formula, theory, remark, Young's modulus of elasticity [GPa]
"amorphous Fe-Ta-Co-Ga (26 at.% Ta, 19 at.% Co and 15 at.% Ga, balance Fe)", ML-DFT (r2SCAN), a learned potential made the glass; the modulus is about 15% above a fully relaxed glass's, 146
"amorphous Te-In-Ge (30 at.% In and 12 at.% Ge, balance Te)", ML-r2SCAN+rVV10, a learned potential made the glass, 26.8
amorphous Co62B38, ML-DFT (r2SCAN), a learned potential made the glass; the modulus is about 15% above a fully relaxed glass's, 220
"amorphous Sb-Te-Ge (34 at.% Te and 5 at.% Ge, balance Sb)", ML-r2SCAN+rVV10, a learned potential made the glass, 26.3
amorphous Si-In-Zr-O (cation ratio Si:In:Zr = 61:26:13), ML-r2SCAN+rVV10, a learned potential made the glass, 77
amorphous Ti49Nb42Si9 oxide, ML-r2SCAN+rVV10, a learned potential made the glass, 89
amorphous Sn-Zn-Hf-O (cation ratio Sn:Zn:Hf = 59:35:6), ML-r2SCAN+rVV10, a learned potential made the glass, 122
amorphous Co43B40Fe17, ML-DFT (r2SCAN), a learned potential made the glass; the modulus is about 15% above a fully relaxed glass's, 224
amorphous B55Fe34Si11 at 2.382 g/cm³, ML-r2SCAN+rVV10, a learned potential made the glass, 254
amorphous As15Si19Te66, ML-r2SCAN+rVV10, a learned potential made the glass, 17.5
"amorphous S-N-B (14 at.% N and 13 at.% B, balance S, ρ = 2.812 g/cm³)", ML-r2SCAN+rVV10, a learned potential made the glass, 66
amorphous Pb55Te19Bi13Ba13 oxide, ML-r2SCAN+rVV10, a learned potential made the glass, 29.7
"amorphous As-Te-S-Zr (28 at.% Te, 19 at.% S and 11 at.% Zr, balance As)", ML-r2SCAN+rVV10, a learned potential made the glass, 24.2
"amorphous Ca-Ti-Fe (18 at.% Ti and 11 at.% Fe, balance Ca)", ML-DFT (r2SCAN), a learned potential made the glass; the modulus is about 15% above a fully relaxed glass's, 20.9
amorphous (Sc0.61Al0.39)2O3, ML-r2SCAN+rVV10, a learned potential made the glass, 140
amorphous Ca47La28Mo25 oxide, ML-r2SCAN+rVV10, a learned potential made the glass, 67
amorphous Si-Mg-Ti-O (cation ratio Si:Mg:Ti = 55:30:15), ML-r2SCAN+rVV10, a learned potential made the glass, 86
amorphous Si76H14C10 at 2.215 g/cm³, ML-r2SCAN+rVV10, a learned potential made the glass, 107
amorphous Si50Ca50 oxide, ML-r2SCAN+rVV10, a learned potential made the glass, 72
"amorphous Se-Te-Sb-As (25 at.% Te, 23 at.% Sb and 14 at.% As, balance Se)", ML-r2SCAN+rVV10, a learned potential made the glass, 18.7
amorphous Hf-Si-Sr-Zr-O (cation ratio Hf:Si:Sr:Zr = 47:38:9:6), ML-r2SCAN+rVV10, a learned potential made the glass, 98
"amorphous Ni-Hf (19 at.% Hf, balance Ni)", ML-DFT (r2SCAN), a learned potential made the glass; the modulus is about 15% above a fully relaxed glass's, 125
"amorphous Te-Se-Sr (15 at.% Se and 7 at.% Sr, balance Te)", ML-r2SCAN+rVV10, a learned potential made the glass, 19.7
"amorphous Si-Se-As (40 at.% Se and 14 at.% As, balance Si)", ML-r2SCAN+rVV10, a learned potential made the glass, 32.7